Machine-learning estimates (not first-principles results)

According to ML-r²SCAN+rVV10, CoAl(110) on MoN-ended MoN(11−20) (δ-MoN structure) (remark: this method failed a lab check) has a work of separation of 3.46 J/m².
According to ML-r²SCAN+rVV10, a (221)-oriented Al₂ZnGeSb₄ surface [P4̄2m] has a surface energy of 0.75 J/m².
At the ML-DFT-HSE06 level, KZn2(BO3)Br2 [P-1] shows an electronic permittivity of 2.56.
According to ML-r²SCAN+rVV10 with HSE06 band edges, B2 VTc(100) deposited on tetragonal Pr₂O₂Te(103), fit 2 (remark: this method failed a lab check; 4f levels left out) has an electron barrier of 0.67 eV.
According to ML-r²SCAN with HSE06's shift, a-Hf₁₅.₃Al₁₃Bi₆.₉Si₃.₁O₅₁.₈N₉.₉ (remark: a learned potential made the glass; this method failed a lab check) has an estimated Tauc gap of 3.74 eV.
At the ML-DFT-r2SCAN level, Si-doped Co at 850 K shows a free energy of segregation to grain boundaries of -0.28 eV.
At the ML-HSE06 on a learned potential's paths level, vacancy-mediated Zn self-diffusion in ZnGeO₃ (zinc metagermanate) [R3̄] (ion charge: 2, path: the easiest) shows a migration barrier of 0.70 eV.
According to ML-HSE06 + spin-orbit coupling, the AlP₀.₆₂₅As₀.₃₇₅/Al₀.₅₆₂₅Ga₀.₄₃₇₅As₀.₆₈₇₅Sb₀.₃₁₂₅ interface, strained to GaAs (001) (remark: this method failed a lab check) has a hole barrier from the first layer into the second of -1.03 eV.
According to ML-DFT-r2SCAN, a-Hf₃₇.₅La₁.₂O₃₀.₇N₃₀.₇ (remark: a learned potential made the glass) has a static dielectric constant of 25.2.
At the ML-r²SCAN+rVV10 level, a fcc Pt(100)/orthorhombic NiSi(001) junction (remark: this method failed a lab check) shows a work of separation of 4.93 J/m².
According to ML-DFT-r2SCAN, RuBa₈ [Fm3̄m] has a bulk modulus of 9.9 GPa.
According to ML-DFT-r2SCAN, ordered BaGeAs₀.₅P₁.₅ [C2] (at 300 K) has an isotopically pure lattice thermal conductivity of 1.11 W/(m K).
According to ML-r²SCAN with HSE06 band edges, Si-site P in ordered ZnSn₀.₅Si₀.₅N₂ [Pmn2₁] (remark: further charges may be stable) has a transition level above valence band (+1/0) of 2.52 eV.
According to ML-r²SCAN+rVV10, the monolayer h-BN/Pt₃Sn(111) interface has a unrelaxed work of separation of 0.42 J/m².
According to ML-r²SCAN+rVV10, a (113)-oriented ordered Hg₀.₅Zn₀.₅Te surface [P4̄m2] has a surface energy of 0.36 J/m².
At the ML-HSE06 + spin-orbit coupling level, the Ga₀.₁₈₇₅Al₀.₈₁₂₅As/AlP₀.₅As₀.₅ interface, strained to GaP (110) (remark: this method failed a lab check) shows an electron barrier from the first layer into the second of -0.08 eV.